Fm-3m Pt(100) on P4/nmm PrOCl(001); ML-r2SCAN+rVV10 with HSE06 band edges (remark: this method failed a lab check; 4f levels left out); hole barrier 3.06 eV
I4/mmm HfH2(112) on Fd-3m MgAl2O4(100); ML-r2SCAN+rVV10 with HSE06 band edges (remark: this method failed a lab check); hole barrier 4.79 eV
NiAl(111)/BaSi2O5(100) Schottky contact; ML-r2SCAN+rVV10 with HSE06 band edges (remark: this method failed a lab check); hole barrier 5.05 eV
Ni2In3(01-11)/CaTiSiO5(100) Schottky contact; ML-r2SCAN+rVV10 with HSE06 band edges (remark: this method failed a lab check); hole barrier 4.23 eV
P63/mmc NiSb(0001) on I41/amd CaCrO4(110); ML-r2SCAN+rVV10 with HSE06 band edges (remark: this method failed a lab check); hole barrier 3.30 eV
Mo3Ge(100)/Si(100) Schottky contact; ML-r2SCAN+rVV10 with HSE06 band edges (remark: this method failed a lab check); hole barrier 0.57 eV
Ru(10-10)/Ag2SiS3(001) Schottky contact; ML-r2SCAN+rVV10 with HSE06 band edges (remark: this method failed a lab check); hole barrier 1.46 eV
Cu3Au(100)/hexagonal MoTe2(0001) Schottky contact; ML-r2SCAN+rVV10 with HSE06 band edges (remark: this method failed a lab check); hole barrier 0.85 eV
P21/m Ta2Se3(10-1) on Pm-3m BaSnO3(110), fit 2; ML-r2SCAN+rVV10 with HSE06 band edges (remark: this method failed a lab check); hole barrier 3.03 eV
TaSb2(001)/hexagonal CdS(11-20) Schottky contact; ML-r2SCAN+rVV10 with HSE06 band edges (remark: this method failed a lab check); hole barrier 2.02 eV
hexagonal YSi2(10-11)/Cu2GeS3(010) Schottky contact; ML-r2SCAN+rVV10 with HSE06 band edges (remark: this method failed a lab check); hole barrier 0.74 eV
Pd3S(001)/Y3Al5O12(110) Schottky contact; ML-r2SCAN+rVV10 with HSE06 band edges (remark: this method failed a lab check); hole barrier 3.23 eV
Fm-3m HfN(100) on P42/mnm GeO2(100); ML-r2SCAN+rVV10 with HSE06 band edges (remark: this method failed a lab check); hole barrier 3.79 eV
Nb(110)/InN(10-10) Schottky contact; ML-r2SCAN+rVV10 with HSE06 band edges (remark: this method failed a lab check); hole barrier 1.39 eV
Pm-3m NdZn(111) on Fd-3m C(100); ML-r2SCAN+rVV10 with HSE06 band edges (remark: this method failed a lab check; 4f levels left out); hole barrier 1.20 eV
Re(10-10)/Sr2Si(001) Schottky contact; ML-r2SCAN+rVV10 with HSE06 band edges (remark: this method failed a lab check); hole barrier 0.46 eV